Read every value below as a machine-learned estimate of what the stated method would give, not as a calculation or measurement. Some random noise has been added.

Applied to As on F's site next to interstitial Zr in CaF2 (Fm-3m), estimated HSE06 gives the association energy (neutral defects, energy released on pairing) as 6.2 eV.
Estimated r2SCAN puts the segregation energy per atom (most stable interface position minus a position inside the semiconductor) for substitutional Ga on the Si site where YPb2 (relaxed from COD 1523371) meets Si (001) (remark: an idealized interface) at about -0.91 eV.
The estimated HSE06 value of the incremental binding energy (separate cluster and interstitial minus the combined complex, all neutral) for a complex of one vacancy and three P on adjoining lattice sites in diamond cubic Si (Fd-3m) with the Cu_i defect attached is about 4.05 eV.
The value we adopt for the estimated HSE06 E_b (> 0 is attractive) for neutral pair from neutral constituents of Zr on Y's site next to interstitial Ti in cubic Y2O3 (Ia-3) is 0.41 eV.
In the estimated HSE06 description of Fe_Ge–Zr_i in zinc blende SiGe (ordered alloy), the binding energy of the complex for neutral defects (energy released on pairing) is 2.4 eV.
The binding energy (positive if they attract) (between neutral defects) for an yttrium atom occupying a silicon lattice site paired with a zinc atom occupying a silicon lattice site (YSi–ZnSi) in zinc-blende Si0.5Ge0.5 (ordered alloy structure), according to estimated HSE06, is about 0.8 eV.
The estimated r2SCAN+rVV10 relaxed work of separation (impurity left on the energetically preferred surface) for the In (101)/YAlO3 (100) stack with 4.4 atoms of N per square nanometre between the layers (remark: this method failed a lab check: a work of adhesion's change between two substrates) is 0.8 J/m2.
